Values estimated by a neural network for real and hypothetical materials (not first-principles results)

With ML-r2SCAN meta-GGA, we obtain for the ScSi/ZnO(0001) interface an interface energy per unit area of -5.23 J/m^2.
Calculations on Mg2Y on Si(110) with ML-r2SCAN meta-GGA yield an interface energy per unit area of -0.22 J/m^2.
With ML-r2SCAN meta-GGA, we obtain for PdBi2 on Si(111) an interface energy per unit area of 0.41 J/m^2.
With ML-r2SCAN meta-GGA, we obtain for the Lu/diamond(001) interface an interface energy per unit area of 1.78 J/m^2.